Estimates, from a fitted model

For each compound: ML-estimated C12 [GPa]; ML-estimated thermal conductivity λ [W/(m K)]
Ge0.04Si0.96O2, 9.4 4.9
Cs2Be3S4, 16.3 1.8
RbBaLa3F12, 47.2 1.7
Ag0.96Ge0.04 (space group Fm-3m), 88 140
Y4B6O15, 104 10
Na2Y, 11.6 34
Ir0.8B0.2, 240 25
Y3CrO6, 104 4.2